Learned estimates of DFT results for known or invented materials.

We ran ML-r2SCAN and r2SCAN+rVV10 on Li2PbSnCl8 (space group P-1) and found that its ε_∞ is 3.3.
We ran ML-HSE06 hybrid DFT on CsRa3CaCu3H12 (space group P21/m) and found that its ε_∞ is 4.2.